Estimated by a model fitted to DFT

Cu$_{3}$Al(100) covered by Cu(100)
functional: ML-estimated r2SCAN+rVV10
W$_{sep}$: 3.2 J m⁻²